Values estimated by a neural network for known or invented materials (not first-principles results)

Q: What does ML-r2SCAN meta-GGA give for a neutral missing Al atom in intermetallic ZrCu<sub>4</sub>Al<sub>2</sub> (space group I4/mmm) (Al-rich limit)?
A: The formation energy is 2.11 eV.

Q: What does ML-r2SCAN meta-GGA give for a neutral missing Sn atom in Ge<sub>2</sub>SiSn (space group Pc) (Sn-rich limit)?
A: The formation energy is 2.75 eV.

Task: estimate the ML-r²SCAN+rVV10 result for a neutral missing Bi atom in BiMoO<sub>4</sub> (bismuth molybdenum oxide) (space group Pnna) (Bi-rich limit).
Answer: formation energy 0.99 eV

Q: What does ML-r2SCAN meta-GGA give for a neutral missing Sr atom in Ge<sub>4</sub>N<sub>7</sub>SrY (space group P6<sub>3</sub>mc) (Sr-rich limit)?
A: The formation energy is 7.24 eV.

Q: What does ML-r2SCAN meta-GGA give for a neutral missing H atom in NaRh<sub>2</sub>H<sub>7</sub> (sodium rhodium hydride) (space group Cmmm) (H-rich limit)?
A: The formation energy is 0.58 eV.

Task: estimate the ML-r2SCAN meta-GGA result for a neutral missing Na atom in sodium phosphide (space group P6<sub>3</sub>/mmc) (Na-rich limit).
Answer: formation energy 1.31 eV

Task: estimate the ML-r²SCAN+rVV10 result for a neutral missing S atom in Cs<sub>2</sub>S<sub>4</sub>Te (space group C2/m) (S-rich limit).
Answer: formation energy 0.56 eV

Q: What does ML-r2SCAN meta-GGA give for a neutral missing Ni atom in intermetallic Ni<sub>2</sub>HfAl (space group Fm-3m) (Ni-rich limit)?
A: The formation energy is 0.88 eV.

Q: What does ML-r2SCAN meta-GGA give for a neutral missing O atom in C<sub>2</sub>Cl<sub>2</sub>O<sub>2</sub> (space group Pbca) (O-rich limit)?
A: The formation energy is 2.37 eV.

Q: What does ML-r2SCAN meta-GGA give for a neutral missing N atom in HfZrN<sub>2</sub> (hafnium zirconium nitride) (space group R-3m) (N-rich limit)?
A: The formation energy is 3.62 eV.

Q: What does ML-r2SCAN meta-GGA give for a neutral Cr vacancy in CrMnPt2 (space group P4/mmm) (Cr-rich)?
A: The formation energy is 2.01 eV.

Task: estimate the ML-HSE06 hybrid DFT result for a neutral missing O atom in Ag<sub>2</sub>O<sub>4</sub>SiZn (space group Pc) (O-rich limit).
Answer: formation energy 3.66 eV

Q: What does ML-r2SCAN meta-GGA give for a neutral missing N atom in Ba<sub>2</sub>VN<sub>3</sub> (barium vanadium nitride) (space group Cmce) (N-rich limit)?
A: The formation energy is 3.38 eV.

Task: estimate the ML-r2SCAN meta-GGA result for a neutral missing Sr atom in Ca<sub>7</sub>SrZr<sub>8</sub>O<sub>24</sub> (calcium strontium zirconium oxide) (space group I4mm) (Sr-rich limit).
Answer: formation energy 9.55 eV

Q: What does ML-r2SCAN meta-GGA give for a neutral S vacancy in CoUS3 (space group Pnma) (S-rich)?
A: The formation energy is 2.35 eV.

Task: estimate the ML-r2SCAN meta-GGA result for a neutral missing O atom in B<sub>2</sub>MoO<sub>6</sub> (space group Pca2<sub>1</sub>) (O-rich limit).
Answer: formation energy 3.47 eV

Q: What does ML-r²SCAN+rVV10 give for a neutral As vacancy in Sr3GeAs4 (space group Pnma) (As-rich)?
A: The formation energy is 1.56 eV.

Q: What does ML-r2SCAN meta-GGA give for a neutral missing S atom in InAl<sub>2</sub>CrS<sub>6</sub> (indium aluminum chromium sulfide) (space group Cm) (S-rich limit)?
A: The formation energy is 2.34 eV.

Q: What does ML-r²SCAN+rVV10 give for a neutral missing Se atom in Rb<sub>3</sub>Y<sub>2</sub>NpSe<sub>6</sub> (rubidium yttrium neptunium selenide) (space group C2/m) (Se-rich limit)?
A: The formation energy is 4.99 eV.

Task: estimate the ML-r²SCAN+rVV10 result for a neutral missing Te atom in As<sub>4</sub>Ca<sub>8</sub>Cd<sub>3</sub>MgTe<sub>6</sub> (space group Pm) (Te-rich limit).
Answer: formation energy 4.37 eV

Task: estimate the ML-r²SCAN+U result for a neutral O vacancy in Mg5FeO6 (space group C2/m) (O-rich).
Answer: formation energy 6.64 eV

Q: What does ML-r2SCAN meta-GGA give for a neutral missing Ti atom in intermetallic ThTiSn (space group P4/nmm) (Ti-rich limit)?
A: The formation energy is 1.66 eV.

Q: What does ML-r²SCAN+rVV10 give for a neutral missing S atom in Pd<sub>12</sub>S<sub>7</sub>Se<sub>4</sub> (space group C2/m) (S-rich limit)?
A: The formation energy is 2.15 eV.

Task: estimate the ML-r2SCAN meta-GGA result for a neutral missing Si atom in GeMg<sub>4</sub>Si (space group I4/mmm) (Si-rich limit).
Answer: formation energy 2.58 eV